Machine-learning estimates for materials that may not exist (not calculations):

* FeCu2Sn (P4mm): ML-DFT (r2SCAN) Im ε_inter at ħω = 3 eV 12.9
* Dy2GeAsAu4 (Pm): ML-r2SCAN+rVV10 Im ε_inter at ħω = 3 eV 15.4
* LaPd4Zn2Ga (P4/mmm): ML-DFT (r2SCAN) Im ε_inter at ħω = 3 eV 10.0
* Hf6Al10ZnFe3SbPt (#156): ML-DFT (r2SCAN) Im ε_inter at ħω = 3 eV 17.0
* Ta3B2As (#194): ML-DFT (r2SCAN) Im ε_inter at ħω = 3 eV 15.1
* MgHf2Ti2 (#157): ML-DFT (r2SCAN) Im ε_inter at ħω = 3 eV 14.2
* CaYRh2Au4 (#38): ML-DFT (r2SCAN) Im ε_inter at ħω = 3 eV 12.1
* Nb7VPd2Se16 (#187): ML-r2SCAN+rVV10 Im ε_inter at ħω = 3 eV 11.8
* BaLa5In7 (#44): ML-DFT (r2SCAN) Im ε_inter at ħω = 3 eV 10.1
* LaIrSi (#62): ML-DFT (r2SCAN) Im ε_inter at ħω = 3 eV 15.5
* Mn3InTe8Au (#164): ML-r2SCAN+rVV10 Im ε_inter at ħω = 3 eV 10.2
* MgCu2Zn6 (Immm): ML-DFT (r2SCAN) Im ε_inter at ħω = 3 eV 12.1
* LuVBi2 (#129): ML-r2SCAN+rVV10 Im ε_inter at ħω = 3 eV 15.6
* CeTaSi2 (Cmcm): ML-DFT (r2SCAN) Im ε_inter at ħω = 3 eV 14.1
* Hf18AlZn2Ga2Fe (#123): ML-DFT (r2SCAN) Im ε_inter at ħω = 3 eV 14.1
* Sr3RhAg2 (#65): ML-DFT (r2SCAN) Im ε_inter at ħω = 3 eV 5.51